Estimates for ideal, clean interfaces

Within surrogate r2SCAN+rVV10, Pb(111) on TiN(001) (rock salt structure) (remark: this method has passed no lab check, and failed one on pairs that react) is found to have a work of separation of 0.9 J/m².

Sc(0001)/Nb₂C(01−11) was studied in surrogate r2SCAN+rVV10 (remark: this method has passed no lab check, and failed one on pairs that react), where its work of separation equals 3.5 J/m².

Within surrogate r2SCAN+rVV10, Na₃OCl(100) deposited on Ca₃BiN(100) is found to have a work of separation of 1.1 J/m².

CaAg(010) deposited on LiTl(100) was studied in surrogate r2SCAN+rVV10, where its work of separation equals 1.2 J/m².

Within surrogate r2SCAN+rVV10, PtSn(10-10) deposited on PtAl(110) is found to have a work of separation of 2.6 J/m².

Ti₅Si₄(001) deposited on NaF(100) was studied in surrogate r2SCAN+rVV10 (remark: this method failed a lab check: work of separation), where its work of separation equals 0.8 J/m².

tetragonal YSi₂(103) deposited on TiH₂(101) was studied in surrogate r2SCAN+rVV10, where its work of separation equals 1.6 J/m².

Within surrogate r2SCAN+rVV10, TiAl₃(112) deposited on Pt₃Si(110) is found to have a work of separation of 4 J/m².